These calculated values have been blurred a little, so none is exact

* elemental silicon-I, Al–vacancy defect pair (Al<sub>Si</sub>–V<sub>Si</sub>): approximate hybrid DFT (HSE06) E<sub>b</sub> (Al<sub>Si</sub> (q = -1) + V<sub>Si</sub> (q = -1) → (Al<sub>Si</sub>–V<sub>Si</sub>) (q = -2), energy cost of separating the pair) 0.92 eV
* hafnium zirconate (space group Pc), Mg–Y defect pair (Mg<sub>Hf</sub>–Y<sub>Zr</sub>), an ordered alloy: approximate hybrid DFT (HSE06) E<sub>b</sub> (n-type limit, E<sub>F</sub> = E<sub>c</sub>, energy cost of separating the pair) -0.45 eV
* yttrium sesquioxide (space group Ia-3), Ti diffusing interstitially, bixbyite, q = +4: approximate DFT (r2SCAN) (remark: r2SCAN's barrier changed by -0.51 eV from the smaller supercell to the larger, so it may not be converged in the cell's size) E<sub>mig</sub> for 3D diffusion 1.58 eV
* 4H-carborundum (space group P6<sub>3</sub>mc), Mg dopant on a Si site: approximate hybrid DFT (HSE06) transition level ε(0/1+) measured down from the CBM 2.68 eV
* gallium(III) antimonide (space group F-43m), Ag diffusing interstitially, zinc-blende, q = +1: approximate DFT (r2SCAN) E<sub>mig</sub> for 3D diffusion 0.26 eV
* cubic diamond (carbon), Al–Ge defect pair (Al<sub>C</sub>–Ge<sub>C</sub>): approximate hybrid DFT (HSE06) transition level ε(0/1+) measured from the VBM 2.54 eV
* moly disulfide (space group P6<sub>3</sub>/mmc), Co diffusing interstitially, bulk 2H, q = +1, unpaired electrons: 2: approximate DFT (r2SCAN) migration barrier in the (0 0 1) plane 1.01 eV
* wurtzite GaN (space group P63mc), C on Ga's site next to interstitial N: approximate hybrid DFT (HSE06) transition level ε(1+/2+) measured from the VBM 0.91 eV
* alpha-aluminum(III) oxide (space group R-3c), O–O defect pair (O<sub>i</sub>–O<sub>i</sub>): approximate hybrid DFT (HSE06) transition level ε(1+/2+) measured from the VBM 0.66 eV
* monoclinic HfO2 (space group P21/c), Sc on Hf's site next to a vacancy of O: approximate hybrid DFT (HSE06) transition level ε(1+/2+) measured from the VBM 0.29 eV
* wurtzite aluminium nitride, Ge–Ge defect pair (Ge<sub>Al</sub>–Ge<sub>Al</sub>): approximate hybrid DFT (HSE06) E<sub>b</sub> (neutral defects, energy cost of separating the pair) 1.77 eV
* zinc-blende GaAs (space group F-43m), interstitial H next to interstitial H: approximate hybrid DFT (HSE06) E<sub>b</sub> (neutral defects, energy cost of separating the pair) 3.31 eV